| Compound | Method | Remark | Threshold shift [V] |
|---|---|---|---|
| amorphous SiO₂/HfO₂ interface modified by an oxide layer of 75 at.% Ba and 25 at.% Ac on a cation basis | ML-DFT-r2SCAN | a learned potential made the glass; this method failed a lab check; the HfO2 is largely crystalline | -1.189 |
| amorphous SiO₂/HfO₂ interface modified by an oxide layer of 75 at.% Al and 25 at.% Li on a cation basis | ML-DFT-r2SCAN | a learned potential made the glass; this method failed a lab check; the HfO2 is largely crystalline | -0.293 |
| amorphous SiO₂/HfO₂ interface modified by an oxide layer of 50 at.% Ba and 50 at.% V on a cation basis | ML-DFT-r2SCAN | a learned potential made the glass; this method failed a lab check; the HfO2 is largely crystalline | -0.775 |
| amorphous SiO₂/HfO₂ interface modified by an oxide layer of 50 at.% Si and 50 at.% Sr on a cation basis | ML-DFT-r2SCAN | a learned potential made the glass; this method failed a lab check; the HfO2 is largely crystalline | -0.623 |
| amorphous SiO₂/HfO₂ interface modified by an oxide layer of 75 at.% P and 25 at.% B on a cation basis | ML-DFT-r2SCAN | a learned potential made the glass; this method failed a lab check; the HfO2 is largely crystalline | -0.428 |
| amorphous SiO₂/HfO₂ interface modified by an oxide layer of 50 at.% Ge and 50 at.% Y on a cation basis | ML-DFT-r2SCAN | a learned potential made the glass; this method failed a lab check; the HfO2 is largely crystalline | -0.190 |
| amorphous SiO₂/HfO₂ interface modified by an oxide layer of 75 at.% Pm and 25 at.% Sc on a cation basis | ML-DFT-r2SCAN | a learned potential made the glass; this method failed a lab check; the HfO2 is largely crystalline | -0.469 |
| amorphous SiO2/HfO2 with an oxide layer of 50% Sr and 50% V | ML-DFT-r2SCAN | a learned potential made the glass; this method failed a lab check; the HfO2 is largely crystalline | -0.622 |
| amorphous SiO2/HfO2 with an oxide layer of Sn, at 3.6×10¹⁴ cations/cm² | ML-DFT-r2SCAN | a learned potential made the glass; this method failed a lab check; the HfO2 is largely crystalline | -0.016 |
| amorphous SiO₂/HfO₂ with a mixed-oxide dipole layer (50% Nd, 50% Tm, 3.6×10¹⁴ cations/cm²) | ML-DFT-r2SCAN | a learned potential made the glass; this method failed a lab check; the HfO2 is largely crystalline | -0.423 |
| amorphous SiO₂/HfO₂ interface modified by an oxide layer of 50 at.% Ga and 50 at.% Ca on a cation basis | ML-DFT-r2SCAN | a learned potential made the glass; this method failed a lab check; the HfO2 is largely crystalline | -0.451 |
| amorphous SiO₂/HfO₂ interface modified by an oxide layer of 75 at.% Pm and 25 at.% B on a cation basis | ML-DFT-r2SCAN | a learned potential made the glass; this method failed a lab check; the HfO2 is largely crystalline | -0.450 |
| amorphous SiO₂/HfO₂ with a mixed-oxide dipole layer (50% Sr, 50% Mg, 10.9×10¹⁴ cations/cm²) | ML-DFT-r2SCAN | a learned potential made the glass; this method failed a lab check; the HfO2 is largely crystalline | -0.830 |
| amorphous SiO₂/HfO₂ interface modified by an oxide layer of 75 at.% Dy and 25 at.% Te on a cation basis | ML-DFT-r2SCAN | a learned potential made the glass; this method failed a lab check; the HfO2 is largely crystalline | -0.418 |
| amorphous SiO2/HfO2 with an oxide layer of 50% Pr and 50% Nb, at 10.9×10¹⁴ cations/cm² | ML-DFT-r2SCAN | a learned potential made the glass; this method failed a lab check; the HfO2 is largely crystalline | -0.341 |
| amorphous SiO₂/HfO₂ interface modified by an oxide layer of 75 at.% La and 25 at.% Ca on a cation basis | ML-DFT-r2SCAN | a learned potential made the glass; this method failed a lab check; the HfO2 is largely crystalline | -0.736 |